## Zn2Al3InO8 (P-3m1), at 300 K
ML-r2SCAN+U results
isochoric heat capacity: 2.60 MJ/(m³ K)

## BaCa₄Ag₅ (P4/mmm, No. 123)
ML-r2SCAN results
interband ε2 (2 eV): 9.9